Surrogate-model predictions

AgBr(100) deposited on Ba2CaWO6(110)
functional: ML-predicted r²SCAN+rVV10
ideal work of separation (W_sep): 0.9 J/m^2

Cd(0001) deposited on ZrS(001)
functional: ML-predicted r²SCAN+rVV10
ideal work of separation (W_sep): 0.6 J/m^2

SiC(100) (F-43m) deposited on RbO(001)
functional: ML-predicted r²SCAN+rVV10
ideal work of separation (W_sep): 0.3 J/m^2

Fm-3m ZrO2(111) on P-3m1 BaMg2Sb2(0001)
functional: ML-predicted r²SCAN+rVV10
ideal work of separation (W_sep): 0.8 J/m^2

Ru(0001) deposited on ZnAl2S4(110)
functional: ML-predicted r²SCAN+rVV10
remark: this method failed a lab check: work of separation
ideal work of separation (W_sep): 1.8 J/m^2

F-43m BN(100) on R-3c Ga2O3(01-12)
functional: ML-predicted r²SCAN+rVV10
ideal work of separation (W_sep): 4.3 J/m^2

Ni3C(10-14) deposited on YPt3(110)
functional: ML-predicted r²SCAN+rVV10
ideal work of separation (W_sep): 4 J/m^2

Ga(001) deposited on Ir3Si4(100)
functional: ML-predicted r²SCAN+rVV10
ideal work of separation (W_sep): 2.2 J/m^2

P41212 Ti5Si4(001) on Cmcm VB(010)
functional: ML-predicted r²SCAN+rVV10
ideal work of separation (W_sep): 4.8 J/m^2

Fm-3m Ag(100) on Pm-3m SrTl(110)
functional: ML-predicted r²SCAN+rVV10
ideal work of separation (W_sep): 1.7 J/m^2

Ga(010)/TaN-terminated ε-TaN-structured TaN(11−21)
functional: ML-predicted r²SCAN+rVV10
remark: this method has passed no lab check, and failed one on pairs that react
separation work: 2.3 J/m^2

AgAlTe2(103) deposited on InGaSb2(100) [zincblende (110)]
functional: ML-predicted r²SCAN+rVV10
ideal work of separation (W_sep): 0.6 J/m^2

TiAl3(112) deposited on SrTe(100)
functional: ML-predicted r²SCAN+rVV10
remark: this method failed a lab check: work of separation
ideal work of separation (W_sep): 0.7 J/m^2

Ru(10-10) deposited on Pa(110)
functional: ML-predicted r²SCAN+rVV10
ideal work of separation (W_sep): 5.9 J/m^2

YCrO3(100) deposited on BiOF(001)
functional: ML-predicted r²SCAN+rVV10
ideal work of separation (W_sep): 1 J/m^2

NiTe2(0001) deposited on CsS(010)
functional: ML-predicted r²SCAN+rVV10
remark: this method failed a lab check: work of separation
ideal work of separation (W_sep): 0.3 J/m^2